A fitted model's guesses for real and hypothetical materials

Q: What does ML-r2SCAN give for ZnRhF5 (C2/c, No. 15) (at T = 300 K)?
A: The phonon thermal diffusivity is 0.93 mm²/s.

Q: What does ML-r²SCAN+U give for Mg3NbV6Ge3O23 (P1, No. 1) (at T = 300 K)?
A: The phonon thermal diffusivity is 2.09 mm²/s.

Task: estimate the ML-r2SCAN result for Mg2Co3CrS8 (R-3m, No. 166) (at T = 300 K).
Answer: phonon thermal diffusivity 9.9 mm²/s

Q: What does ML-r2SCAN give for Na3CoS2 (P4_2/mnm, No. 136) (at T = 300 K)?
A: The phonon thermal diffusivity is 1.01 mm²/s.

Task: estimate the ML-r²SCAN+U result for FeP4O6F5 (P21/m) (at 300 K).
Answer: phonon thermal diffusivity 0.47 mm²/s

Task: estimate the ML-r2SCAN result for ZnAuP3 (C2/m, No. 12) (at T = 300 K).
Answer: phonon thermal diffusivity 3.12 mm²/s

Task: estimate the ML-r2SCAN result for NaMgWN3 (Pca21) (at 300 K).
Answer: phonon thermal diffusivity 4.9 mm²/s

Q: What does ML-r2SCAN give for GaSi3C3N (Pm, No. 6) (at T = 300 K)?
A: The phonon thermal diffusivity is 70 mm²/s.

Task: estimate the ML-r2SCAN result for Pr3YO6 (R-3) (at 300 K).
Answer: phonon thermal diffusivity 4.6 mm²/s

Q: What does ML-r2SCAN give for samarium orthoniobate (I4_1/a, No. 88) (at T = 300 K)?
A: The phonon thermal diffusivity is 1.62 mm²/s.

Task: estimate the ML-r²SCAN+U result for AgNi2TeO6 (P1, No. 1) (at T = 300 K).
Answer: phonon thermal diffusivity 2.06 mm²/s

Q: What does ML-r2SCAN give for YAl2N3 (Cmc2_1, No. 36) (at T = 300 K)?
A: The phonon thermal diffusivity is 8.1 mm²/s.

Q: What does ML-r²SCAN+U give for HfNbO4 (C2/m, No. 12) (at T = 300 K)?
A: The phonon thermal diffusivity is 4.3 mm²/s.

Q: What does ML-r²SCAN+U give for SrZn6RuS2O15 (I4/mmm) (at 300 K)?
A: The phonon thermal diffusivity is 0.71 mm²/s.

Task: estimate the ML-r2SCAN result for ScAlTeO6 (P-31c, No. 163) (at T = 300 K).
Answer: phonon thermal diffusivity 5.0 mm²/s

Task: estimate the ML-r²SCAN+U result for ZnFeC(PO4)3 (R3c) (at 300 K).
Answer: phonon thermal diffusivity 0.81 mm²/s

Q: What does ML-r²SCAN+rVV10 give for Bi2Se2Te (P31c, No. 159) (at T = 300 K)?
A: The phonon thermal diffusivity is 1.40 mm²/s.

Task: estimate the ML-r²SCAN+U result for Zn2NiO4 (Imma, No. 74) (at T = 300 K).
Answer: phonon thermal diffusivity 5.0 mm²/s

Q: What does ML-r2SCAN give for Li3CaMnN3 (R-3, No. 148) (at T = 300 K)?
A: The phonon thermal diffusivity is 2.33 mm²/s.

Task: estimate the ML-r2SCAN result for Ca5Nb6CuNi3O24 (C2/c, No. 15) (at T = 300 K).
Answer: phonon thermal diffusivity 1.01 mm²/s

Task: estimate the ML-r²SCAN+rVV10 result for AcYHgTeSe3 (C2, No. 5) (at T = 300 K).
Answer: phonon thermal diffusivity 0.63 mm²/s

Q: What does ML-r2SCAN give for K2RbTe2Au3Se4O24 (P-4, No. 81) (at T = 300 K)?
A: The phonon thermal diffusivity is 0.50 mm²/s.

Task: estimate the ML-r²SCAN+U+rVV10 result for tantalum(III) bromide (P6_3/mcm, No. 193) (at T = 300 K).
Answer: phonon thermal diffusivity 2.89 mm²/s

Q: What does ML-r2SCAN give for BiSc2O5 (P2_1/c, No. 14) (at T = 300 K)?
A: The phonon thermal diffusivity is 1.15 mm²/s.